At the ML-r2SCAN meta-GGA level, NaRuO₃ (Pnma) (temperature: 300) shows an average lattice thermal conductivity κL at 300 K without isotope scattering (Boltzmann transport equation, r2SCAN) of 7 W m⁻¹ K⁻¹.

According to ML-r2SCAN meta-GGA, RbSm(CO₃)₂ (C2/c) (remark: 4f levels left out) has an estimated band gap of 4.9 eV.